{"formula": "amorphous Si50Ti26Ge13B11 oxide", "xc": "ML-r2SCAN+rVV10", "remark": "a learned potential made the glass", "density [g/cm³]": 2.68}
{"formula": "TaAlO4", "sg": "I41md", "xc": "ML-r2SCANh", "estimated band gap [eV]": 4.05}
{"formula": "YTl2InBi4S12", "sg": "C2", "xc": "ML-r²SCAN", "hole mass [m_e]": 1.11}
{"formula": "AuHf3Se", "sg": "Cmcm", "xc": "ML-r²SCAN", "plasma frequency [eV]": 3.08}
{"formula": "(11-1) SnThO4 surface", "sg": "P2/c", "xc": "an ML model of the study of adsorption in HSE06 (starting from r2SCAN's structures)", "adsorption energy of H by HSE06 [eV]": -0.30}
{"formula": "Sc2BeTe4", "sg": "Pnma", "xc": "ML-r2SCAN+rVV10", "formation energy [eV/atom]": -1.13}
{"formula": "PdHgCs2Cl6", "sg": "I4/mmm", "xc": "ML-HSE", "electronic permittivity": 3.90}
{"formula": "largely disordered Be3W/Al2O3 stack", "xc": "ML-r²SCAN", "remark": "a learned potential made the glass; this method failed a lab check", "effective work function [eV]": 4.03}